{"formula": "BaY4Cu5", "sg": "P4/mmm", "xc": "ML-DFT-r2SCAN", "ε_2^inter(0.75 eV)": 46.5}
{"formula": "Mg5Y", "sg": "P4/mmm", "xc": "ML-DFT-r2SCAN", "ε_2^inter(0.75 eV)": 59}
{"formula": "Sn2InPt2RhSc3", "sg": "I-4m2", "xc": "ML-DFT-r2SCAN", "ε_2^inter(0.75 eV)": 14.7}
{"formula": "WRh21Ru10Os4", "sg": "I4/mmm", "xc": "ML-DFT-r2SCAN", "ε_2^inter(0.75 eV)": 123}
{"formula": "Mo5Nb", "sg": "C2/m", "xc": "ML-DFT-r2SCAN", "ε_2^inter(0.75 eV)": 27.1}
{"formula": "V9Cu3Pt6O32", "sg": "Cm", "xc": "ML-DFT-r2SCAN", "ε_2^inter(0.75 eV)": 5.03}
{"formula": "VScGe3", "sg": "P6_3/mmc", "xc": "ML-DFT-r2SCAN", "ε_2^inter(0.75 eV)": 21.6}
{"formula": "Sc2Nb3Hf", "sg": "P4/mmm", "xc": "ML-DFT-r2SCAN", "ε_2^inter(0.75 eV)": 64}
{"formula": "GaNiSc14", "sg": "Amm2", "xc": "ML-DFT-r2SCAN", "ε_2^inter(0.75 eV)": 47.5}
{"formula": "In3Cu8Mg", "sg": "R3m", "xc": "ML-DFT-r2SCAN", "ε_2^inter(0.75 eV)": 38.1}
{"formula": "LaBa2F8", "sg": "Immm", "xc": "ML-DFT-r2SCAN", "ε_2^inter(0.75 eV)": 1.61}
{"formula": "Rh3Hf", "sg": "I4/mmm", "xc": "ML-DFT-r2SCAN", "ε_2^inter(0.75 eV)": 61}
{"formula": "Zr2InN", "sg": "P63/mmc", "xc": "ML-DFT-r2SCAN", "ε_2^inter(0.75 eV)": 28.5}
{"formula": "Al5Mg4Si2", "sg": "P2/m", "xc": "ML-DFT-r2SCAN", "ε_2^inter(0.75 eV)": 88}
{"formula": "CrHf6Sb2", "sg": "P-62m", "xc": "ML-DFT-r2SCAN", "ε_2^inter(0.75 eV)": 41.1}
{"formula": "La9YCr3IrC11", "sg": "Cmcm", "xc": "ML-DFT-r2SCAN", "ε_2^inter(0.75 eV)": 20.9}